# Surrogate-model predictions (not simulated directly)

formula, space group, case, theory, remark, result
La2W3O12, "P-1, No. 2", La antisite on the W site (LaW), ML-DD-RSH-CAM, further charges may be stable, (0/+1) thermodynamic transition level above the valence band edge 2.79 eV
KBrF2, P21/m, -, ML-r2SCAN meta-GGA, -, estimated band gap 2.97 eV
I-42d CuGaSe2(101) on Pm-3m PbTiO3(100), -, -, ML-r²SCAN+rVV10, this method failed a lab check, interface separation energy 0.62 J m⁻²
SrRh2O4, "Fd-3m, No. 227", -, ML-r2SCAN meta-GGA, -, shear modulus G 26.7 GPa